Estimated by a model fitted to DFT

Compound  Functional  Remark  Work of separation (WoS) [J/m^2]
Pm-3m FeRh(110)/P4/mbm V3B2(201)  surrogate r2SCAN+rVV10  -  5.03
Fm-3m Ni(111) on F-43m BN(110)  surrogate r2SCAN+rVV10  this method failed a lab check: work of separation  1.98
P6_3mc MgTe(10-10)/Fm-3m SnTe(111)  surrogate r2SCAN+rVV10  -  0.53
P4/mmm FeNi(101)/Pnnm OsP2(001)  surrogate r2SCAN+rVV10  this method failed a lab check: work of separation  3.51